Predictions of a model fitted to DFT for materials that may not exist.

[ML-r2SCAN+rVV10] tetragonal Mo₃B₂ (110)/cubic Rb₂TeCl₆ (100) stack: interface dipole = 1.3 eV
[ML-DFT-r2SCAN] AcAl₁₈Ir₁₅Pt₃O₃ (space group Cmmm, No. 65): states at Fermi level with spin-orbit coupling = 0.20 per eV per atom